Estimates from a network trained on simulations for materials that may not exist

[ML-r2SCAN+rVV10] MgScN (space group P4/nmm): total DOS at the Fermi energy calculated with SOC = 0.224 per eV per atom
[ML-hybrid DFT (HSE06)] Ca5Sn2As6 (space group Pbam), Mn on Ca's site (remark: further charges may be stable): transition level ε(+/0) measured down from the CBM = 0.86 eV
[ML-r2SCAN+rVV10] SbN₂F₅ (space group Immm): rate of change of the band gap with pressure = -35 meV/GPa
[ML-DFT (r2SCAN)] Pt₆InAl (space group P4/mmm): A^U = 0.32
[ML-DFT (r2SCAN)] Sr₈RhSi₂O₁₄ (space group C2), at 300 K: percent 4-phonon contribution to τ⁻¹ of heat-carrying phonons = 23.6
[ML-DFT (r2SCAN)] Y₅Cu₂Sb₁₅Te₃₅ (space group R3m): energy by which FM order is favored over the best competing order = -2 meV per magnetic atom
[ML-DFT (r2SCAN)] strontium dinitrate (Sr(NO₃)₂) (space group Pa3̄): vibrational free energy at 100 K = 99.0 meV atom⁻¹
[ML-r2SCAN+rVV10] film of tetragonal NbAs (001) on hexagonal Hf₅Al₃N (101̄0): contact potential difference V_CPD = -0.58 eV
[ML-r2SCAN+rVV10 shifted to the HSE06 gap] Cd5P2I4 (space group C222): real part of the complex refractive index at 589 nm = 2.63
[ML-hybrid DFT (HSE06)] C₁₆H₁₆Mo₂O₄Co (space group P2/c): predicted direct band gap = 2.81 eV
[ML-r2SCAN+rVV10] CsHfSbTe (space group R3m): interband ε2 at 5 eV = 8.44
[ML-DFT (r2SCAN)] WCoGe (space group I4₁md): modulus of elasticity in tension = 269 GPa